# A fitted model's guesses (not simulated directly)

Q: What does ML-r²SCAN give for orthorhombic MgInGaGe2 in F222?
A: The ωp is 2.45 eV.